Machine-learning estimates, not calculations

Crystal, Functional, Interfacial work of separation [J/m^2]
LiAlGe(110) (F4̄3m) on SiO₂(100) (P4₁2₁2), estimated r2SCAN+rVV10, 2.19
Sr₂Nb₅O₉(001) (P4/mmm) on PdTe(0001) (P6₃/mmc), estimated r2SCAN+rVV10, 1.21